A fitted model's guesses for possibly hypothetical materials (not first-principles results)

formula	theory	unrelaxed separation energy per unit area [J m⁻²]
tin(100)/1L-SnSe contact	ML-r²SCAN+rVV10	0.6